Machine-learning estimates, not calculations

Formula & Space group & Case & Method & Remark & Result \\
\hline
Hf0.5Zr0.5O2 in hafnia's polar orthorhombic form, with Hf and Zr in alternate (001) planes & - & 0 state of the interstitial Si atom & ML-predicted r2SCAN & - & kinetic barrier to long-range diffusion 1.24 eV \\
m-ZrO2 & - & 1NN complex of the Be-on-Zr substitution with Y occupying one Zr site & estimated HSE06 & shallow levels aren't counted & -1/-3 charge-state transition energy above the VBM 1.89 eV \\
monoclinic HfO2 & - & nearest-neighbor pair of substitutional tungsten on the hafnium sublattice and tantalum on the hafnium site & ML-estimated HSE06 & - & binding energy (attraction positive) for Ta_Hf(0) + W_Hf(0) → Ta_Hf–W_Hf(0) 0.11 eV \\
sinoite (Si2N2O) & - & nearest-neighbor pair of Se replacing an O atom and Ca in place of one Si atom & ML-HSE06 & - & complex binding energy for total charge +1 3.17 eV \\
hexagonal GaN & - & nearest-neighbor pair of an extra, interstitial Na atom and Ga on the N site & estimated HSE06 & - & pair binding energy (Ga_N(0) + Na_i(+1) → Ga_N–Na_i(+1)) 0.32 eV \\
zinc-blende GaAs & F-43m & C_i defect immediately neighbouring Ni at an interstitial site & ML-predicted HSE06 & - & binding energy evaluated at the valence band's top 0.4 eV \\
cubic Y2O3 & - & complex of zinc substituting for yttrium and zirconium substituting for yttrium & ML-estimated HSE06 & - & complex binding energy for total charge +1 0.29 eV \\
θ-Al2O3 & - & N_O-Nb_Al pair & ML-HSE06 & shallow levels aren't counted & transition level above valence band (+3/+2) 0.19 eV \\
AlAs & - & W interstitial carrying total charge +4, zinc-blende & ML-estimated HSE06 & - & hopping barrier for long-range diffusion 1.94 eV \\
silicon & - & Ag_Si substitution next to an extra, interstitial Cr atom & surrogate HSE06 & shallow levels aren't counted & location of ε(+1/0) above the valence band edge 0.41 eV \\
germanium & - & extra Be atom between lattice sites as a nearest neighbour of O at an interstitial site & surrogate HSE06 & shallow levels aren't counted & thermodynamic +2/0 level above the valence band 0.34 eV \\
α-quartz SiO2 & - & 1NN complex of the Se_O substitutional defect with Ge substituting for Si & ML-estimated HSE06 & - & pair binding energy at total charge -1 0.94 eV \\
3C-SiC & F-43m & F on Si's site next to Zr on Si's site & ML-predicted HSE06 & shallow levels aren't counted & +2/+1 thermodynamic level below the CBM 1.77 eV \\
TiO2 & - & diffusing Fe interstitials [+3], rutile & ML-predicted HSE06 & - & migration barrier 0.77 eV \\
beta-Ga2O3 & C2/m & Be occupying one Ga site adjacent to the Co interstitial & ML-HSE06 & - & binding energy with pair and constituents neutral 4.03 eV \\
wurtzite AlN & - & Fe_Al-H_i pair & ML-predicted HSE06 & - & complex binding energy, Fe_Al(-1) + H_i(-1) → Fe_Al–H_i(-2) -0.21 eV \\
ZnSe & - & Pt on interstitial sites [0], zinc-blende & surrogate r2SCAN & - & hopping barrier for long-range diffusion 0.72 eV \\
quartz-type GeO2 & - & nearest-neighbour pair of La at a site normally held by Ge and the F_O substitutional defect & estimated HSE06 & shallow levels aren't counted & +2/+1 charge-state transition energy above the VBM 0.67 eV \\
β-Si3N4 & P63/m & As on Si's site next to Si on N's site & surrogate HSE06 & - & reaction energy gain for As_Si(-3) + Si_N(-1) → As_Si–Si_N(-4) 2.18 eV \\
c-BN & - & vacant N site with an extra Cu atom between lattice sites as its nearest neighbour & estimated HSE06 & - & energy released by the reaction v_N(+1) + Cu_i(+2) → v_N–Cu_i(+3) 0.43 eV \\
In2O3 & - & interstitially diffusing Cd [+2], bixbyite & ML-predicted r2SCAN & - & rate-limiting migration barrier 0.92 eV \\
SnO2 & P42/mnm & Ti in interstitial configuration [+2], rutile & surrogate r2SCAN & - & kinetic barrier to long-range diffusion 1.21 eV \\
HfSiO4 & - & +5 state of Sb(i), zircon-type & ML-predicted HSE06 & - & migration enthalpy 2.22 eV \\
2H-WSe2 & P63/mmc & Mg_W-V_W complex & ML-HSE06 & - & binding energy of the -3 complex 0.71 eV \\